ML estimates for real and hypothetical materials (not simulated directly)

ML-r²SCAN gives ZrLaSiC (space group #10) a shear modulus of 59 GPa.

ML-r2SCAN+rVV10 gives BiIrS₂ (bismuth iridium sulfide) (space group #62) a shear modulus of 44.2 GPa.

ML-r2SCAN+rVV10 predicts that SrEr₂Te₄ (strontium erbium telluride) (space group #62) has a shear modulus of 23.8 GPa.

ML-r²SCAN gives Co₂NiB (cobalt nickel boride) (space group #62) a shear modulus of 93 GPa.

ML-r²SCAN gives Ca3Si2Ag9 (space group I4/m) a shear modulus of 23.2 GPa.

ML-r²SCAN gives YCoO₃ (yttrium cobalt oxide) (space group #167) a shear modulus of 98 GPa.

ML-r²SCAN predicts that Y12NbTe4Se10 (space group P-6m2) has a shear modulus of 40.2 GPa.

ML-r²SCAN predicts that Au₂RhSc₂Mg₅Sr (space group #155) has a shear modulus of 23.9 GPa.